Ag<sub>8</sub>Si<sub>2</sub>P (C2/m, No. 12) by ML-r2SCAN => G-modulus 25.0 GPa
SnS (Pnma, No. 62), neutral point defect V<sub>S</sub>, S-rich by ML-r²SCAN+rVV10 => E<sub>f</sub> 2.52 eV
NaMnCoF6 (P42nm) by ML-r²SCAN+U => hole eff. mass 11.5 mₑ
Y<sub>6</sub>Sc<sub>18</sub>Ir<sub>3</sub>Ru<sub>20</sub>Pt (Cm, No. 8) by ML-r2SCAN => ΔE<sub>f</sub> -0.62 eV/atom
melt-quenched amorphous 63GeO<sub>2</sub>-24SiO<sub>2</sub>-13TiO<sub>2</sub> (mol%) by ML-r²SCAN+rVV10 (remark: a learned potential made the glass) => Young's modulus E 48.7 GPa
melt-quenched amorphous 38Nb<sub>2</sub>O<sub>5</sub>–33Al<sub>2</sub>O<sub>3</sub>–29Y<sub>2</sub>O<sub>3</sub> (mol%) by ML-r²SCAN+rVV10 (remark: a learned potential made the glass) => Young's modulus E 109 GPa
Cmcm V<sub>2</sub>B<sub>3</sub>(010)/Cmcm DyCl<sub>3</sub>(010) interface by ML-r²SCAN+rVV10 with HSE06 band edges (remark: this method failed a lab check; 4f levels left out) => electron injection barrier 0.26 eV
RaLaAlO4 (I4mm) by ML-r2SCAN => total (electronic + ionic) dielectric constant 23.8
NaSrSb (Pnma) by ML-r2SCAN (remark: without LO-TO splitting) => highest Γ-point phonon frequency 176 1/cm
Sr4In3Ag3Sn2 (Imm2) by ML-r2SCAN => bulk modulus 42.8 GPa
melt-quenched amorphous 60.7SiO<sub>2</sub>–19Al<sub>2</sub>O<sub>3</sub>–20.2ZrO<sub>2</sub> (mol%) by ML-r2SCAN (remark: a learned potential made the glass) => ε<sub>s</sub> 6.87
amorphous Te59Ge22B11Ca8 oxynitride with 34% N by ML-r²SCAN+rVV10 (remark: a learned potential made the glass) => formation energy per atom -1.13 eV/atom
amorphous W41Si32B16Y11 oxide by ML-r²SCAN with HSE06's shift (remark: a learned potential made the glass; this method failed a lab check) => predicted E<sub>g</sub> (Tauc) 4.43 eV
CaSnGeO<sub>5</sub> (C2/c, No. 15) by ML-r2SCAN => total (electronic + ionic) dielectric constant 14.2
Nb contact to F-terminated diamond(111) by ML-r²SCAN with HSE06 band edges (remark: this method failed a lab check) => electron injection barrier 0.75 eV
PtLu on top of a-HfO<sub>2</sub> by ML-r2SCAN (remark: a learned potential made the glass) => unrelaxed work of adhesion 2.93 J m⁻²
ScAl7N8 (Cm), Al and Sc on each other's sites, charge: 0 by ML-r2SCAN => swap energy ΔE<sub>swap</sub> for two nearby atoms -0.69 eV
ZrSe<sub>2</sub> monolayer/Sb(0001) by ML-r²SCAN+rVV10 => rigid work of separation 0.27 J m⁻²
BaMgF<sub>4</sub> (Cmc2<sub>1</sub>, No. 36), (0 1 0) surface plane, from the bulk band edges by ML-r²SCAN+U => ionization energy 8.88 eV
Pt<sub>2</sub>Si<sub>3</sub> (P6<sub>3</sub>/mmc, No. 194), neutral point defect V<sub>Pt</sub>, Pt-rich by ML-r2SCAN => E<sub>f</sub> 2.51 eV
Sr<sub>3</sub>Mg<sub>6</sub>GaSn<sub>7</sub>Au<sub>9</sub> (P-62m, No. 189) by ML-r2SCAN => bulk modulus 69 GPa
NbCd3 on amorphous ZrO2 by ML-r2SCAN (remark: a learned potential made the glass) => unrelaxed work of adhesion 0.81 J m⁻²
Sn<sub>2</sub>CuPt<sub>2</sub> (C2/m, No. 12) by ML-r2SCAN => plasma frequency 5.55 eV
MgGeP<sub>2</sub> (Pna2<sub>1</sub>, No. 33), (1 0 0) surface plane, from the bulk band edges by ML-r2SCAN => ionization energy 5.50 eV